Neural-network predictions for real and hypothetical materials

Sc3Ti3O5 (C2/m), (13-3) surface
functional: ML-PBEsol
work function φ: 2.77 eV